Neural-network predictions (not first-principles results)

When vacancy-mediated oxygen self-diffusion in TiAs₂O₇ (titanium pyroarsenate) (No. 14) (ion charge: -2, path: the easiest) is calculated with ML-r²SCAN on a learned potential's paths, the migration barrier E_m is 0.92 eV.

We ran ML-r2SCAN on Zn₂Mg₂Ge₂As₂O₁₃ (No. 74) and found that its isotropic average of the lattice thermal conductivity tensor at 300 K without isotopic disorder (phonon Boltzmann equation, r2SCAN meta-GGA) is 9.1 W/(m K).

When the (01-12) facet of Os₂WCo₅ (No. 166) is calculated with ML-r2SCAN, the E_surf is 2.66 J/m2.

When the (001) facet of ZrY₂Se₅ (No. 62) is calculated with ML-r2SCAN, the E_surf is 0.50 J/m2.

We ran ML-r2SCAN on Ta₀.₇₁La₀.₁₇Si₀.₁₂O₂.₂₇ glass (remark: a learned potential made the glass) and found that its ε_s is 17.0.

We ran ML-r²SCAN+rVV10 on the (11-24) facet of NbTiB₄ (No. 191) and found that its work function φ is 4.33 eV.

We ran ML-r2SCAN on Cs2NaInP2 (Ibam) and found that its isotropic average of the lattice thermal conductivity tensor at 300 K without isotopic disorder (phonon Boltzmann equation, r2SCAN meta-GGA) is 1.46 W/(m K).

When a missing tellurium atom in BaY₄Te₇ (No. 164) (in the growth environment that most promotes this defect) is calculated with ML-r²SCAN+rVV10 with HSE06 band edges (remark: further charges may be stable), the formation energy for E_F in the middle of the band gap is 1.17 eV.